ML-r²SCAN gives Sr2Sc2O5 (space group Ima2, No. 46) an electronic permittivity of 3.77. ML-PBE0 predicts that LuZn3Pb3F21 (space group P4212, No. 90) has an electronic permittivity of 2.29. ML-r²SCAN gives MgAs2O5 (space group P-1, No. 2) an electronic permittivity of 3.25. ML-HSE06 predicts that PbBi2(SeO3)4 (space group P2/c) has an electronic permittivity of 4.00. ML-r2SCAN and PBEsol+U gives olivine-type Mn2SiSe4 an electronic permittivity of 8.1. ML-r²SCAN predicts that MoW2Se6 (space group P63/mmc, No. 194) has an electronic permittivity by r2SCAN of 12.1. ML-r²SCAN gives Zr7TiU4O16(PO4)8 (space group P1) an electronic permittivity by r2SCAN of 3.16. ML-HSE06 predicts that Tl2CuVS4 (space group Fddd, No. 70) has an electronic permittivity of 6.80.